# Estimates from a network trained on simulations for materials that may not exist (not simulated directly)

Q: What does ML-r²SCAN+rVV10 give for Pt(001) on Ta-ended TaN(10−12) (tungsten carbide structure) (remark: this method failed a lab check)?
A: The work of separation (WoS) is 5.5 J m⁻².